{"formula": "non-crystalline Si-Ta-Mg-La-O (cation ratio Si:Ta:Mg:La = 32:30:26:12)", "xc": "ML-r2SCAN meta-GGA", "remark": "a learned potential made the glass", "estimated gap with tail states [eV]": 4.05}
{"formula": "non-crystalline Al-Si-Mg-O (cation ratio Al:Si:Mg = 45:36:19)", "xc": "ML-r2SCAN meta-GGA", "remark": "a learned potential made the glass", "estimated gap with tail states [eV]": 4.26}
{"formula": "amorphous Si57La39Y4 oxynitride with 28% N", "xc": "ML-r2SCAN meta-GGA", "remark": "a learned potential made the glass", "estimated gap with tail states [eV]": 3.35}
{"formula": "amorphous Ge38Ta6Ga9S47", "xc": "ML-r²SCAN+D3", "remark": "a learned potential made the glass", "estimated bandgap without tail states [eV]": 1.62}
{"formula": "amorphous Si50Y31Al19 oxide", "xc": "ML-r2SCAN meta-GGA", "remark": "a learned potential made the glass", "estimated gap with tail states [eV]": 4.65}
{"formula": "non-crystalline Te-Ga-Ge (25 at.% Ga and 17 at.% Ge, balance Te)", "xc": "ML-HSE06 hybrid DFT", "remark": "a learned potential made the glass", "estimated bandgap without tail states [eV]": 1.52}
{"formula": "amorphous Al59As31La10 oxide", "xc": "ML-r2SCAN meta-GGA", "remark": "a learned potential made the glass", "estimated gap with tail states [eV]": 3.79}
{"formula": "non-crystalline S-Te (43 at.% Te, balance S)", "xc": "ML-r²SCAN+D3", "remark": "a learned potential made the glass", "estimated bandgap without tail states [eV]": 1.20}
{"formula": "non-crystalline Si21.1Ga18O44.5N16.5", "xc": "ML-r2SCAN meta-GGA", "remark": "a learned potential made the glass", "estimated gap with tail states [eV]": 2.98}
{"formula": "non-crystalline Te-Ge-As-Se (22 at.% Ge, 10 at.% As and 10 at.% Se, balance Te)", "xc": "ML-HSE06 hybrid DFT", "remark": "a learned potential made the glass", "estimated bandgap without tail states [eV]": 1.39}
{"formula": "amorphous Si52La31Sr17 oxynitride with 22% N", "xc": "ML-HSE06 hybrid DFT", "remark": "a learned potential made the glass", "estimated gap with tail states [eV]": 4.33}
{"formula": "amorphous Si64Al36 oxynitride with 40% N", "xc": "ML-HSE06 hybrid DFT", "remark": "a learned potential made the glass", "estimated gap with tail states [eV]": 4.49}
{"formula": "amorphous Si85Ta15 oxide", "xc": "ML-r2SCAN meta-GGA", "remark": "a learned potential made the glass", "estimated gap with tail states [eV]": 4.47}
{"formula": "non-crystalline Te-Si-Ge (30 at.% Si and 13 at.% Ge, balance Te)", "xc": "ML-r²SCAN+D3", "remark": "a learned potential made the glass", "estimated bandgap without tail states [eV]": 1.25}
{"formula": "non-crystalline As-S-Si-Ge (34 at.% S, 23 at.% Si and 7 at.% Ge, balance As)", "xc": "ML-HSE06 hybrid DFT", "remark": "a learned potential made the glass", "estimated bandgap without tail states [eV]": 2.27}
{"formula": "non-crystalline Si-Sc-O (cation ratio Si:Sc = 77:23)", "xc": "ML-HSE06 hybrid DFT", "remark": "a learned potential made the glass", "estimated gap with tail states [eV]": 5.72}
{"formula": "non-crystalline S-Ga-Ge (30 at.% Ga and 8 at.% Ge, balance S)", "xc": "ML-r²SCAN+D3", "remark": "a learned potential made the glass", "estimated bandgap without tail states [eV]": 2.31}
{"formula": "non-crystalline Te-Sb (23 at.% Sb, balance Te)", "xc": "ML-r²SCAN+D3", "remark": "a learned potential made the glass", "estimated bandgap without tail states [eV]": 0.85}
{"formula": "non-crystalline Te-Ge-Se-As (26 at.% Ge, 25 at.% Se and 6 at.% As, balance Te)", "xc": "ML-HSE06 hybrid DFT", "remark": "a learned potential made the glass", "estimated bandgap without tail states [eV]": 1.53}
{"formula": "non-crystalline Si-Mg-Al-O (cation ratio Si:Mg:Al = 66:22:12)", "xc": "ML-r2SCAN meta-GGA", "remark": "a learned potential made the glass", "estimated gap with tail states [eV]": 4.47}
{"formula": "amorphous Si51Ta31Y18 oxynitride with 35% N", "xc": "ML-HSE06 hybrid DFT", "remark": "a learned potential made the glass", "estimated gap with tail states [eV]": 3.62}
{"formula": "non-crystalline Si-La-Ti-Sr-O (cation ratio Si:La:Ti:Sr = 44:35:12:9)", "xc": "ML-HSE06 hybrid DFT", "remark": "a learned potential made the glass", "estimated gap with tail states [eV]": 4.95}
{"formula": "non-crystalline Si-Sc-Ta-O (cation ratio Si:Sc:Ta = 60:26:14)", "xc": "ML-r2SCAN meta-GGA", "remark": "a learned potential made the glass", "estimated gap with tail states [eV]": 4.11}
{"formula": "amorphous Ge78V16Al6 oxynitride with 11% N", "xc": "ML-HSE06 hybrid DFT", "remark": "a learned potential made the glass", "estimated gap with tail states [eV]": 3.78}
{"formula": "non-crystalline Si-Sr-Ta-O (cation ratio Si:Sr:Ta = 75:17:8)", "xc": "ML-r2SCAN meta-GGA", "remark": "a learned potential made the glass", "estimated gap with tail states [eV]": 4.12}
{"formula": "non-crystalline Y-Si-Ga-Ta-O (cation ratio Y:Si:Ga:Ta = 45:24:23:8)", "xc": "ML-HSE06 hybrid DFT", "remark": "a learned potential made the glass", "estimated gap with tail states [eV]": 5.21}
{"formula": "amorphous Si43Al33Sc24 oxynitride with 12% N", "xc": "ML-HSE06 hybrid DFT", "remark": "a learned potential made the glass", "estimated gap with tail states [eV]": 4.66}
{"formula": "non-crystalline Si21.6Ti12.7O59.8N5.9", "xc": "ML-r2SCAN meta-GGA", "remark": "a learned potential made the glass", "estimated gap with tail states [eV]": 2.55}
{"formula": "non-crystalline Si-Ti-La-O (cation ratio Si:Ti:La = 56:25:19)", "xc": "ML-HSE06 hybrid DFT", "remark": "a learned potential made the glass", "estimated gap with tail states [eV]": 4.75}
{"formula": "amorphous Si37Al30Ta24Y9 oxide", "xc": "ML-r2SCAN meta-GGA", "remark": "a learned potential made the glass", "estimated gap with tail states [eV]": 3.94}
{"formula": "amorphous Si45Y33Al22 oxide", "xc": "ML-HSE06 hybrid DFT", "remark": "a learned potential made the glass", "estimated gap with tail states [eV]": 5.70}
{"formula": "non-crystalline (Si0.7Ti0.3)O2", "xc": "ML-HSE06 hybrid DFT", "remark": "a learned potential made the glass", "estimated gap with tail states [eV]": 4.84}